tantalum(110) coating on barium fluoride (111) | ML-r²SCAN+rVV10 with HSE06 band edges | n-SBH: 2.36 eV
CuCdBe4BS7 in R-3, substitutional Zr on the B site (ZrB) | ML-r²SCAN with HSE06 band edges (remark: further charges may be stable) | (−1/0) thermodynamic transition level above the valence band edge: 2.68 eV